Estimates, from a fitted model

Table. ML-estimated polycrystalline bulk modulus [gigapascals].
corundum-type cobalt(III) oxide | 244
SbAu | 68
Pb2CoIn2O6 | 121
LaMn0.2Ga0.8O3 | 170
Zn₂MgH₆ | 29.9
Ba0.42Ni4Sb7.93Sn4.07 | 77
SiAlFO₃ [P6̄2c, hexagonal] | 109
Mn₀.₉₅Mo₀.₀₅F₂ | 89
Sr₂FeOsO₆ | 158
Ta₀.₀₂W₀.₉₈B | 370
Ba₃Co₂O₆ | 104
CsMnCl4 | 13.5
CsHg₁.₂Cd₀.₈Br₅ | 13.8
Ca3B2Si3O12 | 139
GdCoO₃ | 177
Be₀.₉₄Cl₀.₀₆ [P6₃/mmc, hexagonal] | 112
MnSnH₂O₅ | 130
ScTe₂Ge₂ | 38.3
La₀.₄Ca₀.₆MnO₃ | 168
Ba2FeNiCo2O6 [Pnc2] | 90
Li₃BiH₈Se₇ | 15.6
TbRh₁₀Mo₂ | 236
PtW₃S₈ | 66
Ag₀.₁₅EuPd₂.₈₅B₀.₃₂ [Pm3̄m, cubic] | 124
TiS₅ | 23.0
SrAuSb2 | 50
InRhF₆ | 36.2
Zr(TeO₄)₂ [P2₁3, cubic] | 96
Rb₂NiZnRu₂F₁₂ | 49.4
NaSrAsO₄ | 66
Mn₄P₂O₁₁ | 119
Zn₁.₉₂Ge₀.₄₁₆Ti₀.₆₂₄O₄ | 151